Predictions of a model fitted to DFT for real and hypothetical materials.

Calculations on orthorhombic SbO$_5$V [P2$_1$2$_1$2$_1$, no. 19] with ML-r2SCAN+rVV10 yield a modulus of rigidity of 39.8 GPa.
With ML-r2SCAN meta-GGA, we obtain for tetragonal Ba$_2$IF$_3$ [P4/nmm, no. 129] a modulus of rigidity of 17.2 GPa.